orthorhombic Cu₃TaSe₂O₂ (Cmm2); ML-r²SCAN; effective LO phonon energy ħω_LO: 38 meV